Crystal, Theory, Remark, Ideal work of separation [J m-2]
Pt3Ge(211) (I4/mcm) on AgInO2(11-20) (R-3m), ML-r2SCAN+rVV10, this method failed a lab check, 1.88